* Ba$_{6}$AuAs$_{2}$ (space group C2/m): ML-r²SCAN+rVV10 modulus of rigidity (G) 5.6 GPa
* Ca$_{3}$CO$_{4}$Br$_{2}$ (space group P$\bar{1}$): ML-r²SCAN modulus of rigidity (G) 20.6 GPa
* Li6Sb2As (space group P-62m): ML-r²SCAN modulus of rigidity (G) 22.4 GPa
* ZrMnAu2 (space group C2/m): ML-r²SCAN modulus of rigidity (G) 43.0 GPa